Q: What does ML-HSE06 give for Se on P's site in BeP2 (space group C2/c) (remark: further charges may be stable)?
A: The transition level below conduction band (+1/0) is 0.35 eV.